Machine-learning estimates, not calculations

{"compound": "HfSiO₄", "space_group": "I4₁/amd, #141", "system": "Cu_Hf–Feᵢ complex", "method": "surrogate HSE06", "remark": "shallow levels aren't counted", "(−1/−2) double acceptor level above the valence band [eV]": 4.13}
{"compound": "ferroelectric orthorhombic HfO₂", "system": "Fe_Hf–Mg_Hf complex", "method": "ML-HSE06", "binding energy for neutral pair from neutral constituents (isolated defects minus complex) [eV]": 0.8}